Surrogate-model predictions for known or invented materials:

Calculations on double-layer NaPF₂O₂ with ML-r2SCAN+rVV10 (remark: this method failed a lab check) yield a work of separation W_sep of 0.199 J m⁻².

With ML-r2SCAN+rVV10, we obtain for double-layer VOBr₂ (remark: this method failed a lab check) a work of separation W_sep of 0.235 J m⁻².